Surrogate-model predictions

According to ML-r2SCAN+rVV10, Mn5Si3-type Ti5Si3(0001) on an orthorhombic FeAl6(001) substrate has a work of separation per unit area of 3.34 J/m2.

According to ML-r2SCAN+rVV10, hexagonal NiSb(10-10) on a trigonal Nd2O2S(0001) substrate (remark: this method failed a lab check: work of separation) has a work of separation per unit area of 0.5 J/m2.

According to ML-r2SCAN+rVV10, face-centered cubic Pd(110) on an InSe(0001) (P-6m2) substrate (remark: this method failed a lab check: work of separation) has a work of separation per unit area of 1.23 J/m2.

According to ML-r2SCAN+rVV10, monoclinic Sc2Si2O7(010) on a hexagonal LiO(10-10) substrate has a work of separation per unit area of 1.07 J/m2.

According to ML-r2SCAN+rVV10, Fm-3m Rh(111) on P6/mmm SrPd5(10-10) has a work of separation per unit area of 3.44 J/m2.

At the ML-r2SCAN+rVV10 level, BN(110) (zinc blende structure) covered by Mg(0001) (remark: this method failed its lab check) shows an interface separation energy of 0.84 J/m2.

At the ML-r2SCAN+rVV10 level, tetragonal TaO2(100) on a bct In(110) substrate shows a work of separation per unit area of 0.47 J/m2.

At the ML-r2SCAN+rVV10 level, Pnma PtSi(101) on Im-3m Li(111) shows a work of separation per unit area of 2.65 J/m2.